Learned estimates of DFT results for real and hypothetical materials (not simulated directly):

Compound & Symmetry & Case & Functional & Remark & Result \\
\hline
Fe–W–Si–P glass (56 at.% Fe, 4 at.% W, 18 at.% Si and 22 at.% P) & - & - & ML-r2SCAN & a learned potential made the glass; the modulus is about 15% above a fully relaxed glass's & Young's modulus 165 GPa \\
tin tungsten oxide glass (W/(Sn+W) = 0.25) & - & - & ML-r2SCAN & a learned potential made the glass & static relative permittivity ε$_r$ 14.1 \\
ThCuIn & F-43m & (100) surface & ML-r2SCAN & - & E$_{vac}$ − E$_F$ 3.66 eV \\
Mn impurity in Pd at T = 550 K & - & - & ML-r2SCAN & - & free energy of solute segregation to grain boundaries -0.02 eV \\
LaPd$_2$VO$_6$ & Pnma & (010) surface plane, from the bulk band edges & ML-r2SCAN+rVV10 & - & ionisation energy 5.63 eV \\
Tl$_6$AtCl$_5$ & C2/m & - & ML-r2SCAN+rVV10 & - & formation energy per atom -1.06 eV per atom \\
CdMnSn$_2$O$_6$ & R3 & - & ML-r2SCAN & - & formation energy per atom -1.76 eV per atom \\
Sr$_2$HoNbO$_6$ & I4/m & - & ML-r2SCAN & - & static ε$_r$ 37.3 \\
V2CrB2 & P4/mbm & - & ML-r2SCAN & - & shear modulus 235 GPa \\
Li$_2$CrVO$_4$ & P4/ncc & (101) surface plane & ML-r2SCAN & - & surface energy per unit area 1.24 J/m² \\
K4Ti2Ge2As3N3O13 & P63/mmc & - & ML-r2SCAN & - & static ε$_r$ 11.8 \\
Mg$_2$GeO$_4$ (110) covered by IrO$_2$ (100) & - & - & ML-r2SCAN+rVV10 with HSE06 band edges & this method failed a lab check & electron Schottky barrier 2.40 eV \\
Al(111) on ZrO2(−111) (baddeleyite structure) & - & - & ML-r2SCAN+rVV10 with HSE06 band edges & - & electron Schottky barrier 1.10 eV \\
AgZnInO$_3$ & C222$_1$ & (110) surface plane & ML-r2SCAN+rVV10 & - & surface energy per unit area 1.10 J/m² \\
P-3m1 Sb2Te(0001) on P-3m1 Nd2O2S(0001) & - & - & ML-r2SCAN+rVV10 with HSE06 band edges & this method failed a lab check; 4f levels left out & electron Schottky barrier 2.44 eV \\
N impurity in Mo at T = 500 K & - & - & ML-r2SCAN & - & free energy of solute segregation to grain boundaries -2.19 eV \\
amorphous Ta39Al36Hf25 oxide & - & - & ML-r2SCAN+rVV10 & a learned potential made the glass & ΔE$_f$ -3.26 eV per atom \\
BeAl2Se4 & I-4 & - & ML-HSE06 & - & estimated bandgap 3.46 eV \\
Sc$_4$GeS$_3$ & Cmmm & - & ML-r2SCAN+rVV10 & - & formation energy per atom -1.88 eV per atom \\
interface between ZrBi and α-Ga$_2$O$_3$ (0001) & - & - & ML-r2SCAN with HSE06 band edges & this method failed a lab check & electron Schottky barrier 0.05 eV \\
Rb$_2$Cu$_2$TeS & Pmmn & Mn replacing Cu & an ML model of the study of a defect (r2SCAN, against HSE06's band edges) & further charges may be stable & defect formation energy at mid-gap under the most favorable growth conditions 1.36 eV \\
Eu$_2$YbNbO$_6$ & P2$_1$/c & - & ML-r2SCAN & - & estimated bandgap 0.00 eV \\
film of hexagonal YSi$_2$ (10$\bar{1}$0) on PdHg (110) & - & - & ML-r2SCAN+rVV10 & this method failed a lab check & interface separation energy 2.21 J/m² \\
Hf–Si–Se glass (17 at.% Hf, 24 at.% Si and 59 at.% Se) & - & - & ML-r2SCAN & a learned potential made the glass & static relative permittivity ε$_r$ 9.8 \\
gallium magnesium oxide glass (Mg/(Ga+Mg) = 0.41) & - & - & ML-HSE06 & a learned potential made the glass & estimated energy gap including band tails 4.19 eV \\
Y6Au2C & P21/c & (011) surface & an ML model of the study of adsorption in HSE06+D4 (starting from r2SCAN's structures) & - & CO adsorption energy (HSE06+D4) -2.97 eV \\
Ca$_2$MgMnCu$_2$Ni$_6$ & P$\bar{4}$m2 & - & ML-r2SCAN & - & shear modulus 50 GPa \\
film of ilmenite-type CaSnO$_3$ (0001) on BeSe (100) & - & - & ML-r2SCAN+rVV10 & this method failed a lab check & interface separation energy 1.42 J/m² \\
Co2VO3F & Pmmn & - & ML-r2SCAN+U & - & hole effective mass 7.5 m_0 \\
Ir & Fm-3m & dilute Pd solute & ML-r2SCAN & - & heat of solution with respect to the pure elemental solute 0.63 eV \\
LaGaO$_3$ (120) covered by Rh (001) & - & - & ML-r2SCAN+rVV10 with HSE06 band edges & - & electron Schottky barrier 2.74 eV \\
Fm-3m ScSb(100) on F-43m BeTe(110) & - & - & ML-r2SCAN+rVV10 with HSE06 band edges & this method failed a lab check & electron Schottky barrier 1.24 eV \\